Learned estimates of DFT results for materials that may not exist (not first-principles results):

With ML-r²SCAN+rVV10, we obtain for Ca4PS2 (Cm) an interband ε2 (1.5 eV) of 1.8.

Calculations on Pt$_{5}$Mo$_{4}$Ni (No. 47) with ML-DFT-r2SCAN yield a reflectance (633 nm) of 66 %.

Calculations on Mo$_{2}$UAg$_{2}$O$_{10}$ (No. 2) with ML-DFT-r2SCAN yield a mean longitudinal polar phonon of 42 meV.

Calculations on Fddd TiSi2(010) on I4/mmm Sr3Ti2O7(001) with ML-r²SCAN+rVV10 yield an interface dipole of 3.2 eV.